# Neural-network predictions (not calculations)

Formula & Theory & Remark & Work of separation W$_{sep}$ [J/m^2] \\
\hline
tetragonal MgF$_2$(110) on top of cubic CaO(100), fit 2 & ML-r2SCAN+rVV10 & this method failed a lab check & 0.50 \\
Fd-3m ZnRh2O4(100) on P63/mmc Ru(10-10) & ML-r2SCAN+rVV10 & this method failed a lab check & 3.68 \\
tetragonal TiAl(110) on top of orthorhombic RuGa$_2$(010) & ML-r2SCAN+rVV10 & this method failed a lab check & 3.42 \\
cubic RuAl(110) on top of hexagonal La(0001) & ML-r2SCAN+rVV10 & this method failed a lab check & 3.21 \\
trigonal La$_2$O$_3$(0001) on top of cuprite Cu$_2$O(111) & ML-r2SCAN+rVV10 & this method failed a lab check & 1.36 \\
cubic Ca(111) on top of cubic InAs(110), fit 3 & ML-r2SCAN+rVV10 & this method failed a lab check & 1.85 \\
Tb$_2$O$_2$S(0001) (P$\bar{3}$m1) on top of rhombohedral ZnSnF$_6$(01$\bar{1}$2) & ML-r2SCAN+rVV10 & this method failed a lab check & 0.70 \\
rhombohedral Sr$_2$NI(0001) on top of orthorhombic Sr$_3$P$_4$(110), fit 2 & ML-r2SCAN+rVV10 & this method failed a lab check & 0.34 \\
trigonal ZrTe$_2$(0001) on top of kesterite Cu$_2$ZnSnS$_4$(100) & ML-r2SCAN+rVV10 & this method failed a lab check & 0.18 \\
columbite MgNb$_2$O$_6$(100) on top of trigonal MgBr$_2$(0001) & ML-r2SCAN+rVV10 & this method failed a lab check & 0.35 \\
β-TeO$_3$(01$\bar{1}$2) on top of cubic TaN(100), fit 2 & ML-r2SCAN+rVV10 & this method failed a lab check & 4.92 \\
rock-salt PaN(100) on top of defect chalcopyrite ZnIn$_2$Te$_4$(100) & ML-r2SCAN+rVV10 & this method failed a lab check & 1.25 \\
cubic CoSi$_2$(111) on top of hexagonal CdS(10$\bar{1}$0) & ML-r2SCAN+rVV10 & this method failed a lab check & 0.94 \\
rhombohedral CaPtF$_6$(01$\bar{1}$2) on top of D022 NbGa$_3$(101) & ML-r2SCAN+rVV10 & this method failed a lab check & 2.03 \\
AlB2-type YSi$_2$(10$\bar{1}$0) on top of cubic SrS(100) & ML-r2SCAN+rVV10 & this method failed a lab check & 0.56 \\
bcc Mo(110) on top of orthorhombic Mg$_2$SiO$_4$(010), fit 2 & ML-r2SCAN+rVV10 & this method failed a lab check & 1.51 \\
tetragonal MgF$_2$(100) on top of cubic NaBr(110), fit 2 & ML-r2SCAN+rVV10 & this method failed a lab check & 0.41 \\
tetragonal MoO$_2$(100) on top of hexagonal AlN(11$\bar{2}$0) & ML-r2SCAN+rVV10 & this method failed a lab check & 1.94 \\
trigonal TiTe$_2$(0001) on top of monoclinic BiS$_2$(110) & ML-r2SCAN+rVV10 & this method failed a lab check & 0.32 \\
F-43m BeS(110) on Pm-3m BaSnO3(100), fit 3 & ML-r2SCAN+rVV10 & this method failed a lab check & 0.98 \\
F-43m ZnS(100) on F-43m SiGe(110) & ML-r2SCAN+rVV10 & this method failed a lab check & 1.55 \\
orthorhombic NiGe(001) on top of hexagonal GaN(11$\bar{2}$0) & ML-r2SCAN+rVV10 & this method failed a lab check & 1.86 \\
Ia-3 Tm2O3(110) on P63/mmc MoSe2(0001) & ML-r2SCAN+rVV10 & this method failed a lab check & 0.45 \\
cubic NaCl(100) on top of cubic Fe(100), fit 4 & ML-r2SCAN+rVV10 & this method failed a lab check & 0.48 \\
Pm-3m SrTiO3(100) on C2/c CaGa4O7(100) & ML-r2SCAN+rVV10 & this method failed a lab check & 2.23 \\
trigonal Te(10$\bar{1}$0) on top of trigonal CuScS$_2$(11$\bar{2}$0) & ML-r2SCAN+rVV10 & this method failed a lab check & 0.43 \\
Pm-3m NdCd(110) on Fd-3m LaRu2(111) & ML-r2SCAN+rVV10 & this method failed a lab check & 2.21 \\
orthorhombic Na$_2$PtO$_2$(001) on top of cubic Li$_2$Te(111) & ML-r2SCAN+rVV10 & this method failed a lab check & 0.76 \\
Fddd TiSi2(111) on F-43m AlAs(100), fit 2 & ML-r2SCAN+rVV10 & this method failed a lab check & 1.54 \\
cubic ZnSe$_2$(100) on top of hexagonal Mg(0001) & ML-r2SCAN+rVV10 & this method failed a lab check & 2.01 \\
monoclinic Nb$_2$O$_5$(111) on top of cubic FeSi(110) & ML-r2SCAN+rVV10 & this method failed a lab check & 1.43 \\
wurtzite-derived Mg$_2$PN$_3$(100) on top of cubic InP(110) & ML-r2SCAN+rVV10 & this method failed a lab check & 0.65 \\